Rough figures, taken from calculations and perturbed at random

When a nearest-neighbor pair of substitutional Ta on the Zr sublattice and Ga replacing a Zr atom in monoclinic ZrO2 (P21/c) is calculated with approximate HSE06, the E_C − ε(+1/0) is 4.61 eV.
When Te on the P sublattice next to the H interstitial in zinc-blende GaP (F-43m) is calculated with approximate HSE06, the binding energy (positive if they attract) (Te_P(+1) + H_i(-1) → Te_P–H_i(0)) is 1.25 eV.
We ran approximate HSE06 on C on B's site next to O on N's site in cubic BN and found that its complex binding energy, C_B(0) + O_N(+1) → C_B–O_N(+1) is 2.13 eV.
When the 1NN complex of an extra N atom between lattice sites with the Ga-on-Al substitution in wurtzite AlN (P63mc) is calculated with approximate HSE06, the defect-pair binding energy for Ga_Al(0) + N_i(+1) → Ga_Al–N_i(+1) is 0.1 eV.
When a complex of the V_Si defect and Ga at a site normally held by Si at nearest-neighbour separation in diamond cubic Si (Fd-3m) is calculated with approximate HSE06, the equilibrium binding energy at the valence band's top is 1.41 eV.
When iron replacing a gallium atom next to zinc at a gallium site in wurtzite GaN is calculated with approximate HSE06, the E(0/-1) − E_VBM is 0.55 eV.
We ran approximate HSE06 on F substituting for O next to N at a site normally held by O in rutile SnO2 (remark: F_O–N_O(+5) may not be converged; the host may rearrange around F_O–N_O(+5)) and found that its +5/+1 ionization level above the VBM is 0.36 eV.
When a nearest-neighbor pair of Sc replacing a Ti atom and substitutional Nb on the Ti sublattice in tetragonal SrTiO3 (I4/mcm) is calculated with approximate HSE06 (remark: sensitive to the host's soft mode; the perfect host can distort, which the reference lacks), the binding energy of the 0 complex is -0.19 eV.